Estimates, from a fitted model

Columns: ML-estimated thermal conductivity λ [W/mK]; ML-estimated volume per atom [Å³]; ML-estimated melting temperature [K]
PtPb2: 23.9 23.8 908
YTe0.27S1.73: 1.31 23.0 1609
AgGdW2O8: 1.89 13.15 1392
Zr0.896Sr0.224Ir0.98Sb0.9: 3.11 20.5 2050
O3PTl3: 0.90 19.82 735
CrC4S5Cl: 2.65 22.3 643
PdNa2C4O8: 2.01 13.05 683
Cu3NbS3.7Se0.3: 3.19 20.4 1392